# Output of a DFT surrogate for real and hypothetical materials

| Formula | Symmetry | Case | Functional | Result |
|---|---|---|---|---|
| Ga2Cu6SeS3O18 | C222 | (011) surface | ML-RPBE | adsorption energy of atomic nitrogen at the GGA-RPBE level 2.3 eV |
| ScY₉La₂ | P4/mmm | (001)-oriented surface | an ML model of the study of adsorption in HSE06+D4 (starting from r2SCAN's structures) | energy of adsorption of oxygen from D4-corrected HSE06 -3.6 eV |
| MoNi₁₂Ca₇O₃₂ | R3m | (101̄4)-oriented surface | an ML model of the study of adsorption in HSE06+D4 (starting from r2SCAN's structures) | E_ads of CO (HSE06+D4) -1.6 eV |
| Ni₂Te | C2/m | (001)-oriented surface | ML-RPBE | adsorption energy of atomic oxygen at the GGA-RPBE level 2.0 eV |